Estimates for ideal, clean interfaces

a rock-salt HgPo(100)/cubic ZnSe<sub>2</sub>(100) stack was studied in surrogate r2SCAN+rVV10 (remark: this method failed a lab check: work of separation), where its ideal work of separation equals 0.54 J m-2. Within surrogate r2SCAN+rVV10, AgMg(110)/scheelite-type BaWO<sub>4</sub>(001) (remark: this method failed a lab check: a work of adhesion's change between two substrates) is found to have an ideal work of separation of 0.68 J m-2. Pm-3m ThRh3(100) on Pnma YCuS2(100) was studied in surrogate r2SCAN+rVV10 (remark: this method failed a lab check: work of separation), where its ideal work of separation equals 2.63 J m-2. a cubic YIr<sub>2</sub>(111)/hexagonal NbSi<sub>2</sub>(10-11) stack was studied in surrogate r2SCAN+rVV10, where its ideal work of separation equals 4.36 J m-2. a β-Ta<sub>2</sub>N(10-10)/cubic LaRu<sub>2</sub>(111) stack was studied in surrogate r2SCAN+rVV10, where its ideal work of separation equals 3.58 J m-2. a fcc Pd(100)/cubic TmAu(110) stack was studied in surrogate r2SCAN+rVV10, where its ideal work of separation equals 3.91 J m-2. a B2 HoRh(111)/cubic Li<sub>2</sub>Te(111) stack was studied in surrogate r2SCAN+rVV10 (remark: this method failed a lab check: work of separation), where its ideal work of separation equals 1.48 J m-2. Within surrogate r2SCAN+rVV10, a hexagonal NbAu<sub>2</sub>(10-10)/trigonal CaZn<sub>2</sub>P<sub>2</sub>(10-11) stack (remark: this method failed a lab check: work of separation) is found to have an ideal work of separation of 2.36 J m-2. Zr(0001)/Re-terminated rhenium diboride-type ReB<sub>2</sub>(0001) was studied in surrogate r2SCAN+rVV10 (remark: this method has passed no lab check, and failed one on pairs that react), where its ideal work of separation equals 4.84 J m-2. Within surrogate r2SCAN+rVV10, a cubic PtSn<sub>2</sub>(110)/L12 CuAu<sub>3</sub>(110) stack is found to have an ideal work of separation of 1.92 J m-2. Within surrogate r2SCAN+rVV10, Cmcm VB(010) on Pm-3m ScPt3(110) is found to have an ideal work of separation of 5.49 J m-2. a tetragonal AgGaSe<sub>2</sub>(103)/cubic TiCoSb(110) stack was studied in surrogate r2SCAN+rVV10, where its ideal work of separation equals 1.69 J m-2. a L10 MnPt(110)/fcc Rh(111) stack was studied in surrogate r2SCAN+rVV10, where its ideal work of separation equals 4.47 J m-2. Within surrogate r2SCAN+rVV10, a cubic ScAl<sub>3</sub>(110)/tetragonal Nb<sub>3</sub>B<sub>2</sub>(111) stack is found to have an ideal work of separation of 3.5 J m-2. Within surrogate r2SCAN+rVV10, a hexagonal WN(10-12)/cubic GaP(110) stack (remark: this method failed a lab check: work of separation) is found to have an ideal work of separation of 2.51 J m-2. an α-Al(110)/γ′-Cu<sub>3</sub>Al(100) stack was studied in surrogate r2SCAN+rVV10, where its ideal work of separation equals 2.35 J m-2.